Estimated by a model fitted to DFT

Within ML-estimated HSE, Zr on Ca's site next to a vacancy of F in CaF2 (Fm-3m) is found to have a binding energy ((Zr_Ca-V_F)^{-1} from Zr_Ca^{0} + V_F^{-1}, isolated defects minus complex) of 0.79 eV.
Within surrogate HSE, Zr diffusing interstitially in gallium phosphide (GaP) (F-43m, cubic) (zinc-blende, charge state +2) is found to have a migration barrier of 1.82 eV.